# Machine-learning estimates for real and hypothetical materials

Q: What does ML-r2SCAN meta-GGA give for NbVTe4 (space group P-3m1)?
A: The absorption of a small sphere in water (700 to 1350 nm) is 6.7 μm²/μm³.

Task: estimate the ML-r2SCAN meta-GGA result for BaSc<sub>3</sub>Zn<sub>2</sub> (space group P-6m2).
Answer: absorption of a small sphere in water (700 to 1350 nm) 6.1 μm²/μm³